# Estimates from a network trained on simulations for real and hypothetical materials (not first-principles results)

FeAsSe (Pmn21, orthorhombic) by ML-r2SCAN meta-GGA (remark: without LO-TO splitting) → top zone-centre optical mode 323 1/cm
amorphous YTiSe (atomic ratio Y:Ti:Se = 47:4:49) by ML-r2SCAN meta-GGA (remark: a learned potential made the glass) → εs 18
Zr(HPO4)F2 (Fmm2, orthorhombic) by ML-r2SCAN+rVV10 → effective mass of holes 4 m_e
W (wolfram) (Pm-3n, cubic), dilute limit of Cu doping by ML-r2SCAN meta-GGA → solution energy relative to the elemental solute 1.2 eV
ScAgAuGa(110) slab (F-43m, cubic) by an ML model of the study of adsorption in HSE06+D4 (starting from r2SCAN's structures) → S adsorption energy (HSE06+D4) -2.5 eV
Zr3Zn4Si8Pt18 (P6/m, hexagonal) by ML-r2SCAN, quasi-harmonic to first order → mean linear thermal expansion coefficient at room temperature from r2SCAN 9 10⁻⁶/K
Zr2HfN3 (Immm), neutral N vacancy, N-rich by ML-r2SCAN meta-GGA → E_form 3.5 eV
PdPtAu (I4mm, tetragonal) by ML-r2SCAN meta-GGA → K0 200 GPa
In0.625Al0.25Ga0.125As/In0.875Al0.125As0.375P0.625 on InAs(001) by ML-HSE06 with spin–orbit coupling (remark: this method failed a lab check) → valence band step from the second layer to the first layer 0.1 eV
RbErO2(0001)/platinum tetrafluoride (100) junction, lattice match 2 by ML-r2SCAN+rVV10 (remark: this method failed a lab check) → work per unit area to separate the interface into two free surfaces 1.2 J m⁻²
Ca6Zn6Cr2Mo2Ir7 (Pmmn) by ML-r2SCAN meta-GGA → ωp 2.1 eV
barium indate (100) deposited on germanium(100), lattice match 4 by ML-r2SCAN+rVV10 with HSE06 band edges → valence band step from the substrate to the film -1.4 eV
silver tantalate/potassium tantalate interface on a (001) LaGa0.25In0.75O3 substrate by an ML model of a dielectric-dependent hybrid with spin–orbit coupling (remark: this method failed a lab check) → valence band step from the second layer to the first layer 0.5 eV
Mg2ScCr3Se8(0001) slab (R-3m, rhombohedral) by ML-r2SCAN+rVV10 → surface formation energy 0.9 J m⁻²
Li2NiTi3O8 (P4332, cubic), neutral point defect v_O, O-rich by ML-r2SCAN meta-GGA → E_form 5.8 eV
Ca2Fe2Cd (Cmmm), (010) surface by ML-RPBE → RPBE ΔE_ads(*Cl) -2.5 eV
NaSc3TlSn2Se7 (C2/m, monoclinic) by ML-HSE06 with spin–orbit coupling → conduction-band effective mass 0.7 m_e
PdP2 (palladium diphosphide) (C2/c, monoclinic) by ML-r2SCAN+rVV10 → predicted VBM–CBM gap 0.5 eV
Ta4FeZn5 (P4/mmm, tetragonal) by ML-r2SCAN meta-GGA → K0 158 GPa
amorphous GeSbTeS (atomic ratio Ge:Sb:Te:S = 18:24:18:40) by ML-r2SCAN meta-GGA (remark: a learned potential made the glass) → εs 20
TiFeCoSi (Fm-3m, cubic) by ML-r2SCAN meta-GGA → bulk resistivity at room temperature 18 μΩ cm
Ra2MgF6 (Cmce, orthorhombic) by ML-r2SCAN and HSE06 → ε(0) 11
Ca5Nb4O15 (P-3c1, trigonal), calcium vacancy migration, ion charge: 2, path: the easiest by ML-r2SCAN on a learned potential's paths → migration barrier Em 0.8 eV
FeGe2P (R3m) by ML-r2SCAN meta-GGA → modulus of elasticity in shear 38 GPa
ordered MgSn0.5Ge0.5N2 (Pmn21, orthorhombic), point defect Al_Mg by ML-DD-RSH-CAM (remark: further charges may be stable) → trap level Et − Ev (0/+1) 3.3 eV
MgGeF6 (magnesium hexafluorogermanate) (C2/m, monoclinic) by ML-r2SCAN+rVV10 → effective mass of holes 6 m_e
PdSi64 (P-43m), interstitial Sn by an ML model of the study of a defect (r2SCAN, against HSE06's band edges) (remark: further charges may be stable) → defect formation energy (DFE) with EF at the center of the band gap, under defect-favoring growth conditions 3.6 eV
Ge3OsO6 (Ia-3, cubic) by ML-r2SCAN meta-GGA → ΔHf -1.2 eV atom⁻¹
Pt(001) on NaTaO3(001) (orthorhombic perovskite structure) by ML-r2SCAN+rVV10 (remark: this method failed a lab check) → reversible work per unit area to separate the interface into two free surfaces 1.2 J m⁻²
Ca5Pd2Ga(110) slab (I4/mcm, tetragonal) by ML-r2SCAN meta-GGA → workfunction 2.8 eV
Ho4Ti9Te3Se3 (Cmcm, orthorhombic) by ML-DFT (PBEsol) → bulk resistivity at room temperature 117 μΩ cm
NaBa4Sn3S10Cl (P63, hexagonal) by ML-r2SCAN+rVV10 → conduction-band effective mass 0.6 m_e